A machine-learned model estimated all of the following values to approximate the stated functional; they are not calculations or measurements. Some random noise has been added.

With the ML-HSE06 functional, the E_bind (positive means attraction) for neutral pair from neutral constituents for a defect pair of a Cr-for-Si substitution and interstitial Ru (Cr_Si–Ru_i) in zinc-blende SiGe (No. 216, an ordered alloy) works out to 2.2 eV.
In the case of a single oxygen interstitial attached to a dopant-vacancy complex of composition Se3V in α-Ge, the incremental binding energy (separate cluster and interstitial minus the combined complex, all neutral) from ML-HSE06 is about 0.7 eV.
ML-HSE06 | Cu on Ge's site next to interstitial Hf in zinc-blende SiGe (F-43m, an ordered alloy) | binding energy (positive if they attract) (between neutral defects) | 2.61 eV
Entry for W on Si's site next to interstitial Ru in diamond cubic Si (Fd-3m): ML-HSE06 binding energy Eb for neutral pair from neutral constituents (energy released on pairing) = 2.0 eV.
The entry for an interstitial tantalum atom attached to a vacancy with two Bi on neighbouring lattice sites in Ge records the ML-HSE06 interstitial binding energy (relative to the existing neutral cluster and a distant neutral interstitial, positive if bound) as about 2.2 eV.
At the ML-HSE06 level, the binding energy (positive if they attract) (between neutral defects) for a boron–manganese defect pair (B_Si–Mnᵢ) in zincblende Si₀.₅Ge₀.₅ (chemically ordered alloy) is about 1.3 eV.
This section concerns a monovacancy with four B substituted in its first shell in Ge after capturing interstitial fluorine, whose sequential binding energy (energy with which the preformed neutral cluster holds one further neutral interstitial) in ML-HSE06 is about 3.0 eV.
The predicted pairing energy (positive if bound) for neutral pair from neutral constituents for the ($\mathrm{Nb_{Si}}$–$\mathrm{Sc_{i}}$) defect complex in diamond cubic Si (Fd$\bar{3}$m), using ML-HSE06, is 1.71 eV.
Note that the ML-HSE06 complex binding energy (neutral defects, positive means attraction) for Cd on Si's site next to In on Si's site in zinc-blende SiGe (F-43m, an ordered alloy) is 0.18 eV.
With ML-HSE06, the Eb for neutral defects (isolated defects minus complex) for the Te(Ge)–Ta(i) complex in α-Ge is 0.7 eV.
In the ML-HSE06 description of a single chromium interstitial held at a vacancy with three Bi on neighbouring lattice sites in Ge (remark: all defects neutral), the stepwise interstitial binding energy is 1.5 eV.
